Estimates, from a fitted model

Table. ML-estimated Vickers hardness [GPa].
CeFePd = 3.86
Ni₃Si₇ (#229) = 12.0
Mn₀.₉₅Mg₀.₀₅AlCu₂ = 3.33
TlAl₁.₉₂Mn₀.₀₈ = 1.63
NaAlGe₂O₆ = 10.8
Ti₀.₈₂Ta₀.₁Al₁.₀₃₆₈V₀.₀₄₃₂ = 4.10
TaN₀.₆₉₅₃O₀.₂₃₁₈ = 21.2
Mg₂AlZn₂AgS₆ = 2.83